Rough figures, taken from calculations and perturbed at random

HfZrO4 (Pc), tantalum atom occupying a hafnium site beside a La_Zr substitution, an ordered alloy | approximate HSE06 (remark: the host may rearrange around La_Zr–Ta_Hf(+2)) | thermodynamic +2/+1 level above the valence band: 0.65 eV
monoclinic ZrO2, W on Zr's site | approximate HSE06 | E(+2/+1) − E_VBM: 2.5 eV